| Crystal | Symmetry | System | Theory | Remark | Result |
|---|---|---|---|---|---|
| Ag₅IrP₂O₈ | No. 6 | - | ML-r²SCAN | - | direction-averaged phonon thermal conductivity of the isotopically pure crystal at 300 K from the Boltzmann transport equation with r2SCAN 1.02 W/m-K |
| SnZnP₁₄ | No. 62 | sulfur on the phosphorus site (S(P)) | ML-r2SCAN with HSE06 band edges | further charges may be stable | E(+/0) - E_VBM 1.43 eV |
| C10H22O2Zn | P-1 | - | ML-r2SCAN+rVV10 | - | bulk modulus B0 10.9 GPa |
| LaSc2Pd | P4/mmm | (201) surface | ML-r²SCAN | - | work function Φ 3.11 eV |
| Co₆MnP₄ | No. 187 | Co and Mn on each other's sites, charge: 0 | ML-r²SCAN | - | close anti-site pair energy 1.30 eV |
| AlVO4 | P2/c | (11-1) surface | ML-r²SCAN | - | ionization potential 7.69 eV |
| W | Pm-3n | dilute Cu solute | ML-r²SCAN | - | enthalpy of solution from the pure element 1.23 eV |
| YFeSi₄B₂Rh₂ | No. 8 | - | ML-r²SCAN | - | electron-phonon resistivity at 300 K 55 μΩ·cm |
| Rh₃V | No. 194 | - | ML-r²SCAN | - | plasma frequency 4.92 eV |
| NaO(0001) (P6̄2m) on Al₂O₃(0001) (R3̄c) | - | - | ML-r2SCAN+rVV10 | this method failed a lab check | W_sep 2.05 J/m^2 |
| NaSeCN | No. 160 | - | ML-r²SCAN | - | low-frequency dielectric constant 4.74 |
| TiNiRa₂O₆ | No. 160 | - | ML-HSE06 | - | estimated band gap 2.78 eV |